Estimates, from a fitted model

# ML-estimated dielectric constant; ML-estimated point of fusion [kelvin]; ML-estimated thermal conductivity [W/(m K)]; ML-estimated bulk modulus B [GPa]; ML-estimated band gap energy [eV]
Fe2Na2TeBr4Cl8 = 7.0 540 0.80 15.2 1.88
KAlSe2 = 7.9 1118 1.6 21.9 3.54
CaMgCdN2 = 19.6 1544 5.2 102 1.98
cubic TiNiLi2O4 (Fm-3m) = 15.9 1731 3.9 134 2.71
NiCuRbBF8 = 4.54 896 1.6 32.4 3.94
Bi2CaS4 = 45.2 1180 0.9 38.3 1.21
SeMgO4 = 7.0 1164 5.2 62 5.28
monoclinic InTlI4O12 (P2_1/c) = 12.0 770 1.1 28.3 3.97
Fe3PrCa4O10 = 20.5 1819 3.7 138 2.22
orthorhombic Ga3Ba5FO9 (C222_1) = 14.3 1823 1.4 83 4.44
SrZrGe3S9 = 12.2 1249 0.9 35.8 2.63
Ti7Sr2O16 = 44.4 1862 1.8 147 3.17
Ag2NaSb = 20.3 901 9 44.0 0.60
Zn3Tb2S6 = 14.7 1510 1.5 66 2.77
Ga3In2Eu3O12 = 13.3 1956 4.8 158 3.10
NbLiSrO4 = 17.3 1680 2.0 85 4.45